# Neural-network predictions for possibly hypothetical materials

ML-r²SCAN+rVV10 with HSE06 band edges run on Pb(111)/olivine-structured Mg2SiO4(100) interface finished: electron injection barrier = 3.4 eV
ML-r²SCAN+rVV10 run on bilayer HfNbS4 (remark: this method failed a lab check) finished: energy per unit area required to separate the layers = 0.33 J/m^2
ML-DFT-r2SCAN run on Li2WN3 [P-1] finished: estimated band-gap energy = 1.7 eV
ML-r²SCAN+U run on Fe8VO4(PO4)7 [P1] (remark: without LO-TO splitting) finished: top zone-centre optical mode = 1220 cm-1
ML-r²SCAN, quasi-harmonic to first order run on CaY6Al12Si6AsAu15 [P4mm] finished: direction-averaged linear expansion coefficient αL(300 K) computed with the r2SCAN functional = 12 ×10⁻⁶ K⁻¹
ML-DFT-r2SCAN run on Sc3Ta4ZnWC5 [P1, triclinic] finished: estimated band-gap energy = 0.0 eV
ML-r²SCAN+rVV10 run on CaZr2Cr3Sb9 [Pbcm, orthorhombic] finished: unscreened plasma frequency = 2.5 eV
ML-DFT-r2SCAN run on Nb2GeBAs2 [P-4m2, tetragonal] finished: ΔEf = -0.5 eV/atom
ML-DFT-r2SCAN run on Ag12Au6Sn [R-3, rhombohedral] finished: estimated band-gap energy = 0.0 eV
ML-r²SCAN+rVV10 with HSE06 band edges run on CuZn(110)/rutile-structured MgF2(110) interface finished: electron injection barrier = 2.9 eV
ML-DFT-r2SCAN run on Mn2PdGa [I4/mmm, tetragonal] finished: estimated band-gap energy = 0.0 eV
ML-DFT-r2SCAN run on Ca4Co2Si2O11 [C2, monoclinic], evaluated at temperature T = 300 K finished: lattice thermal conductivity without isotope scattering = 2.0 W m-1 K-1